- Hg2BeO3 (I-4m2): ML-hybrid DFT (HSE06) ΔH_f -0.9 eV atom⁻¹
- monoclinic Pd₂Cu₄Bi₃ (No. 12): ML-DFT (r2SCAN) ΔH_f 0.0 eV atom⁻¹